Task: estimate the ML-DFT-r2SCAN result for the (111) face of Y2GaScS6 (yttrium gallium scandium sulfide) (No. 73).
Answer: IP 6.06 eV

Q: What does ML-DFT-r2SCAN give for the (10-1) face of BaPbSi2O6 (No. 4)?
A: The IP is 5.79 eV.

Task: estimate the ML-DFT-r2SCAN result for the (10-17) surface of Mg13Se7S6 (R-3m).
Answer: IP 5.37 eV

Q: What does ML-DFT-r2SCAN give for the (110) face of Rb9V4Ag3O16 (rubidium vanadium silver oxide) (No. 31)?
A: The IP is 3.95 eV.

Task: estimate the ML-r2SCAN+rVV10 result for the (100) face of Rb3BS3 (No. 14).
Answer: IP 3.62 eV

Task: estimate the ML-DFT-r2SCAN result for the (001) surface of TlMgB5O10 (P21/c).
Answer: IP 7.08 eV

Q: What does ML-r2SCAN+rVV10 give for the (010) face of In3AsSe2S (No. 31)?
A: The IP is 5.89 eV.

Q: What does ML-DFT-r2SCAN give for the (010) face of Ag2HgSiS4 (No. 31)?
A: The IP is 5.63 eV.